Predictions of a model fitted to DFT for known or invented materials (not simulated directly):

| Formula | Space group | Theory | Result |
|---|---|---|---|
| Nb$_{8}$BAs$_{7}$O$_{24}$ | Immm, No. 71 | ML-r2SCAN+U | hole eff. mass 3.8 m_e |
| SrSiSnGeO$_{6}$ | P2$_{1}$/c, No. 14 | ML-r2SCAN, averaged at 300 K, over all directions | average effective mass of holes 4.1 m_e |
| Ag$_{6}$MnS$_{4}$ | P4$_{2}$/nmc, No. 137 | ML-r2SCAN | hole eff. mass 1.19 m_e |
| BaPb$_{2}$S$_{3}$ | Immm, No. 71 | ML-r2SCAN+rVV10 | hole eff. mass 0.41 m_e |
| RuSiO$_{4}$ | Fddd, No. 70 | ML-r2SCAN | hole eff. mass 2.25 m_e |
| TiP$_{2}$O$_{7}$ (titanium pyrophosphate) | C2/c, No. 15 | ML-r2SCAN | hole eff. mass 4.8 m_e |
| ordered K$_{0.5}$Rb$_{0.5}$TaNb$_{2}$O$_{8}$ | P-4n2, No. 118 | ML-r2SCAN+rVV10, without spin-orbit coupling, averaged at 300 K, over all directions | average effective mass of holes 4.5 m_e |
| CaGeSe$_{2}$ | C2/c, No. 15 | ML-r2SCAN+rVV10 | hole eff. mass 0.43 m_e |
| BaSr$_{6}$PbBe$_{4}$Ti$_{7}$O$_{26}$ | Cm, No. 8 | ML-r2SCAN | hole eff. mass 1.92 m_e |
| SrMg(CO3)2 | R-3 | ML-r2SCAN | hole eff. mass 4.6 m_e |
| NbVO5 | Pc | ML-r2SCAN | hole eff. mass 3.02 m_e |
| ScWF$_{6}$ | R-3, No. 148 | ML-r2SCAN+rVV10 | hole eff. mass 14.1 m_e |
| Ca$_{4}$Ga$_{2}$SnN$_{6}$ | C2/m, No. 12 | ML-r2SCAN | hole eff. mass 1.23 m_e |
| Ca4Te2SeS | P2/m | ML-r2SCAN+rVV10 | hole eff. mass 0.62 m_e |
| RbMgNbO$_{4}$ | Pnma, No. 62 | ML-r2SCAN | hole eff. mass 4.4 m_e |
| Ba$_{3}$Bi$_{2}$MoO$_{9}$ | C2/m, No. 12 | ML-r2SCAN+U | hole eff. mass 0.57 m_e |
| Cu$_{6}$SiH$_{12}$CN$_{2}$O | Pnnm, No. 58 | ML-r2SCAN+rVV10 | hole eff. mass 1.22 m_e |
| CaSnCl6 | R-3 | ML-HSE06 with spin-orbit coupling where it matters, averaged at 300 K, over all directions | average hole effective mass (HSE06) 4.5 m_e |
| Ca5V3O12F | P63/m | ML-r2SCAN | hole eff. mass 11.2 m_e |
| Au$_{3}$O$_{2}$(CO$_{3}$)$_{2}$ | P2$_{1}$/c, No. 14 | ML-r2SCAN | hole eff. mass 4.2 m_e |
| KBeCuGe6OsI2 | P-1 | ML-r2SCAN+rVV10 | hole eff. mass 0.57 m_e |
| LiCaB2PO7 | P1 | ML-r2SCAN | hole eff. mass 8.4 m_e |
| MnSb$_{2}$O$_{4}$ | P4$_{2}$/m, No. 84 | ML-r2SCAN+U | hole eff. mass 7.5 m_e |
| Dy$_{4}$Si$_{2}$O$_{7}$S$_{3}$ | I4$_{1}$/amd, No. 141 | ML-r2SCAN | hole eff. mass 2.43 m_e |
| Ba$_{2}$MnSi$_{2}$O$_{7}$ | C2/c, No. 15 | ML-r2SCAN+U | hole eff. mass 22.6 m_e |
| ordered Cd$_{0.8}$Zn$_{0.2}$O | I4, No. 79 | ML-r2SCAN | hole eff. mass 1.22 m_e |
| Rb3UTe2Se2 | P-1 | ML-r2SCAN+rVV10, without spin-orbit coupling, averaged at 300 K, over all directions | average effective mass of holes 3.6 m_e |
| Rb2Sb2 | Pbam | ML-r2SCAN+rVV10 | hole eff. mass 0.93 m_e |
| C$_{10}$H$_{17}$NO$_{5}$S | P-1, No. 2 | ML-r2SCAN+rVV10 | hole eff. mass 11.4 m_e |
| BaAgPoF | P4/nmm, No. 129 | ML-r2SCAN+rVV10 | hole eff. mass 0.55 m_e |
| ZnSc$_{2}$SiO$_{6}$ | R3, No. 146 | ML-r2SCAN | hole eff. mass 3.03 m_e |
| AgTlSnS$_{3}$ | Cmcm, No. 63 | ML-r2SCAN | hole eff. mass 0.80 m_e |